Calculated results with some random noise added

Compound; Case; Method; Remark; Result
monoclinic HfO2; C_O–S_O center; approximate HSE06; "C_O–S_O(+4) may not be converged; a level of C_O–S_O may be missing"; binding energy (positive if they attract) (C_O(+4) + S_O(0) → C_O–S_O(+4)) 1.2 eV
4H-SiC; Ge_Si–V_C center; approximate HSE06; -; transition level above valence band (0/-1) 3.1 eV